formula  functional  remark  electron barrier height [eV]
Hf$_5$Sn$_3$/CdTe(001)  ML-r²SCAN with HSE06 band edges  this method failed a lab check  0.3
PdGa/4H-SiC(000-1)  ML-r²SCAN with HSE06 band edges  this method failed a lab check  1.8
NbO/Si(111)  ML-r²SCAN with HSE06 band edges  this method failed a lab check  0.4
PtIn$_2$/Si(001), with Pd segregated at the interface  ML-r²SCAN with HSE06 band edges  this method failed a lab check  0.7
LaPt$_2$/O-terminated diamond(001)  ML-r²SCAN with HSE06 band edges  this method failed a lab check  4.1
InP$_3$/4H-SiC(0001)  ML-r²SCAN with HSE06 band edges  this method failed a lab check  0.8
NiB/CdTe(001)  ML-r²SCAN with HSE06 band edges  this method failed a lab check  0.4
YB$_2$/c-BN(001)  ML-r²SCAN with HSE06 band edges  this method failed a lab check  3.1
Pt$_3$Zn/diamond(110)  ML-r²SCAN with HSE06 band edges  this method failed a lab check  4.2
MoN/In$_2$AsP(110)  ML-r²SCAN with HSE06 band edges  this method failed a lab check  -0.1
Ni$_3$B/6H-SiC(000-1)  ML-r²SCAN with HSE06 band edges  this method failed a lab check  1.1
TiCu2Al on β-Ga2O3(001)  ML-r²SCAN with HSE06 band edges  this method failed a lab check  0.0
MoN on β-Ga2O3(100)  ML-r²SCAN with HSE06 band edges  this method failed a lab check  0.5
TaSn$_2$/4H-SiC(000-1)  ML-r²SCAN with HSE06 band edges  this method failed a lab check  1.9
Zr$_2$Rh/AlAs(001)  ML-r²SCAN with HSE06 band edges  this method failed a lab check  0.7
Ti$_2$In$_5$/4H-SiC(0001)  ML-r²SCAN with HSE06 band edges  this method failed a lab check  1.2